Estimates for ideal, clean interfaces

| Crystal | Theory | Remark | Result |
|---|---|---|---|
| P-6m2 MoP(10-11) on R-3m KPrS2(10-14) | ML-estimated r²SCAN+rVV10 | this method failed a lab check: work of separation | ideal work of separation (W_sep) 1.23 J/m2 |
| Fd-3m YPt2(110) on Fm-3m Xe(110) | ML-estimated r²SCAN+rVV10 | this method failed a lab check: work of separation | ideal work of separation (W_sep) 0.28 J/m2 |
| Ta2N(10-10) [P-31m]/CaSnO3(0001) [R-3] interface | ML-estimated r²SCAN+rVV10 | this method failed a lab check: work of separation | ideal work of separation (W_sep) 1.42 J/m2 |
| Au(001)/YB-terminated YB2(11−21) stack | ML-estimated r²SCAN+rVV10 | this method has passed no lab check, and failed one on pairs that react | separation work 2.71 J/m2 |
| R-3 CaSnO3(0001) on R-3 La4Ti3O12(01-12) | ML-estimated r²SCAN+rVV10 | - | ideal work of separation (W_sep) 2.02 J/m2 |
| TaIr3(100) [Pm-3m]/PbSe(100) [Fm-3m] interface | ML-estimated r²SCAN+rVV10 | this method failed a lab check: work of separation | ideal work of separation (W_sep) 2.41 J/m2 |
| I4/mmm Y2BiO2(103) on Pm-3n Nb3Au(100) | ML-estimated r²SCAN+rVV10 | - | ideal work of separation (W_sep) 2.05 J/m2 |
| W(111) [Im-3m]/K2Se(110) [Fm-3m] interface | ML-estimated r²SCAN+rVV10 | this method failed a lab check: work of separation | ideal work of separation (W_sep) 1.13 J/m2 |
| Ta3B2(111) [P4/mbm]/Th(100) [Fm-3m] interface | ML-estimated r²SCAN+rVV10 | - | ideal work of separation (W_sep) 3.55 J/m2 |
| Co2MnGa(100) [Fm-3m]/VIr3(100) [Pm-3m] interface | ML-estimated r²SCAN+rVV10 | - | ideal work of separation (W_sep) 5.95 J/m2 |
| YFeO3(110) [Pnma]/Te2O5(001) [P21] interface | ML-estimated r²SCAN+rVV10 | - | ideal work of separation (W_sep) 1.32 J/m2 |
| CuAu(101)/IrO2(101) stack | ML-estimated r²SCAN+rVV10 | this method has passed no lab check, and failed one on pairs that react | separation work 1.8 J/m2 |